Compound	Symmetry	System	Functional	Remark	Result
monoclinic PtRhSe4	P2/m	-	ML-r2SCAN+rVV10	-	modulus of rigidity (G) 30.8 GPa
amorphous Ti0.6Ca0.4O1.6 on top of Si	-	-	ML-r2SCAN with hybrid band edges	a learned potential made the glass; this method failed a lab check	conduction band offset (Ti0.6Ca0.4O1.6 relative to Si) 0.71 eV
cubic Ga8SbP7	F-43m	neutral missing Sb atom, Sb-rich conditions	ML-r2SCAN+rVV10	-	formation energy E_f 2.79 eV
Au(001) on GaN(10−10) (wurtzite structure)	-	-	ML-r2SCAN+rVV10 with HSE06 band edges	-	Schottky barrier to the conduction band 1.61 eV
Fd-3m YRh2(111)/P-4m2 HgCdTe2(001) [zincblende (100)] stack	-	-	ML-r2SCAN+rVV10 with HSE06 band edges	this method failed a lab check	Schottky barrier to the conduction band -0.28 eV
cubic Nb3Al2N	P4_132	-	ML-DFT-r2SCAN	-	direction-averaged coefficient of linear thermal expansion (CLTE) at 300 K 6.7 ppm/°C
amorphous Zn0.41Si0.32Al0.17Sn0.1Ox	-	-	ML-r2SCAN with HSE06's shift	a learned potential made the glass; this method failed a lab check	predicted E_Tauc 3.81 eV
triclinic C6H12O2	P-1	-	ML-r2SCAN+rVV10	-	modulus of rigidity (G) 5.7 GPa
Fm-3m Cu(100)/Pnma Ca2Si(001)	-	-	ML-r2SCAN+rVV10	this method failed a lab check	separation work 1.93 J m-2
trigonal Ba2ZrUAg6O10	P-31c	-	ML-DFT-r2SCAN	-	electron effective mass m* 14.1 m_e
amorphous LaSiTiOx (La:Si:Ti = 87:7:6)	-	-	ML-r2SCAN+rVV10	a learned potential made the glass	mass density (ρ) 5.98 g/cm³
monoclinic Tl2Zr3S6	C2/m	-	ML-DFT-r2SCAN	-	E_f -1.50 eV per atom
amorphous Ge–As–Sb–Te–S (13 at.% Ge, 11 at.% As, 23 at.% Sb, 13 at.% Te and 40 at.% S)	-	-	ML-r2SCAN+D3	a learned potential made the glass	formation energy E_f -0.11 eV per atom
Y2ZrO5	P21/c	-	ML-r2SCAN+U	-	E_f -3.86 eV per atom
Ni3TeO6-type Mn2FeWO6	-	neutral missing O atom, O-rich conditions	ML-DFT-r2SCAN	-	formation energy E_f 4.96 eV
Ni2P on ZnS(110)	-	-	ML-DFT-r2SCAN	-	γ_int 1.18 J m-2
monoclinic Li4Sc4Zn7CdTe2S14	P2_1/c	-	ML-r2SCAN+rVV10	-	average LTC at 300 K excluding isotope scattering, from r2SCAN Boltzmann transport calculations 2.38 W/(m K)
tetragonal Co5MnRu10B4	P4/m	-	ML-DFT-r2SCAN	-	bulk modulus B_0 264 GPa
amorphous Ag–Ge–Sb–Se (25 at.% Ag, 26 at.% Ge, 26 at.% Sb and 23 at.% Se)	-	-	ML-DFT-r2SCAN	a learned potential made the glass	static k value 30.2
CdS1−xTex (x = 0.25)–InxAl1−xAs (x = 0.8125) heterointerface on a (001) InP substrate	-	-	ML-HSE06 + SOC	this method failed a lab check	valence band offset (CdS0.75Te0.25 relative to In0.8125Al0.1875As) -0.61 eV
P2_1/m TiS3(001)/Pnma MoO3(100)	-	-	ML-r2SCAN+rVV10 with HSE06 band edges	-	valence band offset (TiS3 relative to MoO3) 2.73 eV
P6_222 NbSi2(0001)/I-43m Pd16S7(110)	-	-	ML-r2SCAN+rVV10	this method failed a lab check	separation work 3.55 J m-2
amorphous Ta0.66Ti0.24Ge0.1Ox	-	-	ML-r2SCAN+rVV10	a learned potential made the glass	Young's modulus (Y) 93 GPa
orthorhombic BaSi2Sb2	Pnma	(012) surface plane, from the bulk band edges	ML-r2SCAN+rVV10	-	ionisation energy 3.98 eV